Estimated by a model fitted to DFT

β-Ga2O3, Mg_Ga-Si_O complex by ML-HSE06 (remark: shallow levels aren't counted) → ε(+3/+1) above the valence band maximum 2.54 eV
ZnTe [F-43m], P_Te-Ni_i complex by estimated HSE06 → reaction energy gain for P_Te(-1) + Ni_i(+1) → P_Te–Ni_i(0) 0.63 eV